## orthorhombic Ba6O10RbScZn2 [Ama2]
ML-r²SCAN results
predicted min. direct gap: 3.11 eV

## MgB3N3S [P-1]
ML-HSE results
predicted min. direct gap: 4.23 eV

## Ca3Mg2ZnO6 [P4/mmm]
ML-r²SCAN results
predicted min. direct gap: 3.56 eV

## tetragonal As4CaSrZn4 [I4/mmm]
ML-r²SCAN+rVV10 results
predicted min. direct gap: 0.47 eV

## cubic Be3Ge3O12SZn4 [P-43n]
ML-HSE results
predicted min. direct gap: 4.97 eV

## tetragonal As2BaSn [I-42d]
ML-r²SCAN+rVV10 results
predicted min. direct gap: 0.72 eV

## Rb3Al2(NbO4)3 [Cmc21]
ML-HSE results
predicted min. direct gap: 4.38 eV

## AlSb2S2Cl4 [P-1]
ML-HSE results
predicted min. direct gap: 2.22 eV

## orthorhombic BaH4KLi [Cmcm]
ML-HSE results
predicted min. direct gap: 3.88 eV

## CuUO3(CO2) [P4mm]
ML-r²SCAN+rVV10 results
predicted min. direct gap: 0.97 eV

## rhombohedral As2Cu3K2Rb [R-3m]
ML-r²SCAN results
predicted min. direct gap: 1.43 eV

## RbKS5 [Cm]
ML-HSE results
predicted min. direct gap: 2.69 eV

## Sc5B4N9 [Pbcm]
ML-r²SCAN results
predicted min. direct gap: 1.57 eV

## Ga2Ag3Cl12F8 [P21]
ML-r²SCAN+rVV10 results
predicted min. direct gap: 0.38 eV

## orthorhombic O4Sn2Th [P212121]
ML-r²SCAN results
predicted min. direct gap: 2.26 eV

## rhombohedral O8Ra3V2 [R-3]
ML-HSE results
predicted min. direct gap: 5.55 eV

## monoclinic O14Si4SrTa2 [Pc]
ML-HSEsol results
predicted min. direct gap: 5.89 eV

## orthorhombic CuKS2SeZr [Cmcm]
ML-r²SCAN results
predicted min. direct gap: 0.55 eV

## orthorhombic Ga2La4Na2Ni2O11 [Cmc21]
ML-r²SCAN+U results
predicted min. direct gap: 1.46 eV

## monoclinic LaNd2O6Pt [P21/c]
ML-HSE results
remark: 4f levels left out
predicted min. direct gap: 2.66 eV

## monoclinic Be2F6KRb [C2]
ML-HSE results
predicted min. direct gap: 9.36 eV

## MgBe7S8 [C2]
ML-r²SCAN results
predicted min. direct gap: 3.80 eV

## monoclinic BaRh2S6Si [P21/c]
ML-r²SCAN+rVV10 results
predicted min. direct gap: 1.39 eV

## Cs2Li14Pb3O14 [P21/c]
ML-r²SCAN results
predicted min. direct gap: 2.37 eV

## monoclinic Cl2CsTe4Y3 [P21/c]
ML-HSE results
predicted min. direct gap: 1.80 eV

## triclinic As3IrO9 [P-1]
ML-HSE results
predicted min. direct gap: 2.66 eV

## CsTlTiS3 [P-1]
ML-HSE results
predicted min. direct gap: 2.69 eV

## tetragonal Mn2O6Sn [P42/mnm]
ML-r²SCAN+U results
predicted min. direct gap: 1.10 eV

## monoclinic C13H8ClTlN5O [P21/m]
ML-r²SCAN+rVV10 results
predicted min. direct gap: 1.63 eV

## triclinic Fr2H7NSrZn3 [P-1]
ML-HSE results
predicted min. direct gap: 3.67 eV

## monoclinic F6Tl2Zr [P21/c]
ML-PBE0 results
predicted min. direct gap: 6.98 eV

## rhombohedral Ba3CeMnS6 [R-3c]
ML-r²SCAN+rVV10 results
predicted min. direct gap: 0.56 eV